Surrogate-model predictions

| compound | theory | remark | work of separation per unit area [J/m2] |
|---|---|---|---|
| rhombohedral LaCuO3(10-14)/fcc nickel(110) interface | ML-predicted r²SCAN+rVV10 | - | 3.09 |
| cubic iron(100)/α-Pt2Si(101) interface | ML-predicted r²SCAN+rVV10 | - | 3.24 |
| rhombohedral antimony(01-15)/monoclinic niobium pentoxide (001) interface | ML-predicted r²SCAN+rVV10 | this method failed a lab check: work of separation | 0.31 |
| I4/mmm In(001) on Im-3m Nb(111) | ML-predicted r²SCAN+rVV10 | - | 2.88 |
| tetragonal yttrium phosphate (110)/orthorhombic silicon diselenide (100) interface | ML-predicted r²SCAN+rVV10 | - | 0.24 |
| P21/c MoO2(10-1) on P42/mnm CoF2(101) | ML-predicted r²SCAN+rVV10 | this method failed a lab check: work of separation | 2.27 |
| hexagonal pentatitanium trisilicide (0001)/MoSi2-type TaNi2(110) interface | ML-predicted r²SCAN+rVV10 | - | 4.33 |
| cubic Ca3SnO(110)/tetragonal barium trisulfide (001) interface | ML-predicted r²SCAN+rVV10 | - | 1.83 |